Predictions of a model fitted to DFT for real and hypothetical materials:

Formula, Symmetry, Functional, Effective mass (holes) [m₀]
Sr2LaAlO5 (strontium lanthanum aluminum oxide), "P1, triclinic", ML-r2SCAN, 3.2
K10BaFe3F21 (potassium barium iron fluoride), "Cmmm, orthorhombic", ML-r2SCAN+U, 34
PrGd7Ga8O24 (praseodymium gadolinium gallium oxide), "Cm, monoclinic", ML-r2SCAN, 3.0
Na2CoU2(C2O4)6·4H2O, P-1, ML-r2SCAN+U, 16
Ba2MgTe3 (barium magnesium telluride), "Pnma, orthorhombic", ML-r2SCAN+rVV10, 0.9
SnIrCl5, P21, ML-r2SCAN, 3
Pu(CO2)3, "R3m, rhombohedral", ML-r2SCAN, 14
C7H12Li2O11W, "P-1, triclinic", ML-r2SCAN+rVV10, 11
MgZn5Ga2GeO11, R3, ML-r2SCAN, 3
Sr3Al2N4 (strontium aluminum nitride), "Pnna, orthorhombic", ML-r2SCAN, 2.7
Tl3GeTe3, "P-1, triclinic", ML-r2SCAN, 0.6
KInPo2, "I4/mcm, tetragonal", ML-r2SCAN+rVV10, 0.6
Ag3BiF6, P21/c, ML-r2SCAN+rVV10, 4
Cu3NbTe2S2, Cmm2, ML-r2SCAN, 0.6
C14H20N6FeS4, P-1, ML-r2SCAN+rVV10, 16
LiPmSe2 (lithium promethium selenide), "R-3m, rhombohedral", ML-r2SCAN+rVV10, 0.8
Li2VAgSnSe5, "Pbcm, orthorhombic", ML-r2SCAN, 1.6
NiIr2F8 (nickel iridium fluoride), "C2/m, monoclinic", ML-r2SCAN+U, 6
Ge3Si9N16, "P-6, hexagonal", ML-r2SCAN, 2.2
Ru2NF2Cl11, "C2/c, monoclinic", ML-r2SCAN+rVV10, 9
CsTlCu4Br2Cl4, "P4mm, tetragonal", ML-r2SCAN+rVV10, 3.0
CsLaAlCuTe4Se, P1, ML-r2SCAN, 1.0
TlRhMo2O8 (thallium rhodium molybdenum oxide), "P-3m1, trigonal", ML-r2SCAN, 2.8
K3Cr4Mo2Br11Cl12, "R-3m, rhombohedral", ML-r2SCAN+U+rVV10, 6